Estimated by a model fitted to DFT

B4 zinc monoxide, Ca-C pair (Ca(Zn)–C(O)) by ML-estimated DFT-HSE06 (remark: shallow levels aren't counted) → (5+/4+) transition level above the valence band 0.18 eV
Cu2O (Pn-3m), As on O's site next to interstitial H by estimated DFT-HSE06 (remark: shallow levels aren't counted) → (+/0) donor level above the valence band 0.19 eV
tetragonal SrTiO3 (I4/mcm), Se on O's site next to interstitial O by surrogate DFT-HSE06 → pair binding energy for neutral defects (> 0 is attractive) 0.25 eV
diamond cubic elemental silicon, Co-C pair (Co(i)–C(Si)) by estimated DFT-HSE06 (remark: shallow levels aren't counted) → (+/0) donor level above the valence band 0.9 eV
2H-tungsten(IV) selenide, Cd-As pair (Cd(W)–As(Se)) by ML-DFT-HSE06 → pair binding energy for As(Se) (q = 0) + Cd(W) (q = 0) -> (As(Se)-Cd(W)) (q = 0) (> 0 is attractive) 0.48 eV
monoclinic HfO2 (P21/c), Hf on O's site next to La on Hf's site by estimated DFT-HSE06 → pair binding energy for Hf(O) (q = +2) + La(Hf) (q = -1) -> (Hf(O)-La(Hf)) (q = +1) (> 0 is attractive) 1.36 eV
tetragonal hafnium(IV) silicate (HfSiO4) (I41/amd), Zn-Y pair (Zn(Hf)–Y(Hf)) by ML-estimated DFT-HSE06 (remark: shallow levels aren't counted) → (2−/3−) triple acceptor level below the conduction band 5.54 eV
bulk 2H-moly disulfide (P63/mmc), P interstitial migration, charge state +1 by estimated DFT-HSE06 → migration barrier 0.9 eV